# Surrogate-model predictions for real and hypothetical materials (not first-principles results)

[ML-HSE06 hybrid DFT] PrTl2O4Br in P4/mmm: ε_inf = 4.8
[ML-r2SCAN meta-GGA] La2ScTh in C2/m, monoclinic: bulk modulus B0 = 34 GPa
[ML-r2SCAN meta-GGA] GaGeNi4 in Cmcm, orthorhombic: mean linear CTE at 300 K = 13 ppm/K
[ML-HSE06 + spin-orbit coupling] GaAs1−xSbx (x = 0.75)/InP1−xSbx (x = 0.5625) interface, strained to InAs (001) (remark: this method failed a lab check): valence band offset (GaAs0.25Sb0.75 relative to InP0.4375Sb0.5625) = 0.1 eV
[ML-HSE06 hybrid DFT] S2Ti in P4_2/mnm, tetragonal: ε_inf = 14
[ML-r2SCAN meta-GGA] crystalline MoTiC2 on amorphous ZrO2 with 7 O/nm² between them (remark: a learned potential made the glass; this method failed a lab check): eWF = 4.2 eV
[ML-HSE06 hybrid DFT] B14Mg3Si2 in Pm, monoclinic: ε_inf = 9
[ML-r2SCAN meta-GGA] AuCu8 in I4/mmm: electrical resistivity at 300 K = 2.6 uOhm cm
[ML-r2SCAN+rVV10] non-crystalline Si11As68Sb21 (at.%) (remark: a learned potential made the glass): formation energy = 0.1 eV per atom
[ML-r2SCAN with HSE06 band edges] InAsS4 in I41/a, interstitial S, in the growth that favours it most (remark: further charges may be stable): defect formation energy E^f for a mid-gap Fermi level = 0.9 eV
[ML-DD-RSH-CAM with spin-orbit coupling] As2GaGe in P-3m1, trigonal: predicted VBM–CBM gap = 0.7 eV
[ML-r2SCAN+rVV10] GeF2 (011) on FeP2 (010) (remark: this method failed a lab check): separation work = 0.6 J/m²
[ML-r2SCAN meta-GGA] a-Hf39Co33B28 (at.%) (remark: a learned potential made the glass): formation energy = -0.3 eV per atom
[ML-HSE06 hybrid DFT] Mg4S5Zn in P2_1, monoclinic, Mg interstitial (Mg(i)) (remark: further charges may be stable): ε(+/0) − Ev = 3.6 eV
[ML-HSE06 hybrid DFT] As4Cd24Mg7MoS28 in P31m, trigonal, Cd-site Gd (Gd(Cd)) (remark: further charges may be stable; 4f levels left out): ε(+/0) − Ev = 1.5 eV
[an ML model of a dielectric-dependent hybrid + spin-orbit coupling] SrTiO3/YLuO3 interface, strained to CaHfO3 (001) (remark: this method failed a lab check): valence band offset (SrTiO3 relative to YLuO3) = -0.1 eV